Rough figures, taken from calculations and perturbed at random

Task: estimate the approximate HSE06 result for the complex formed by interstitial Ni and a substitutional P atom in diamond cubic Si [Fd-3m].
Answer: binding energy (positive if they attract) (P_Si(+1) + Ni_i(0) → P_Si–Ni_i(+1)) -0.45 eV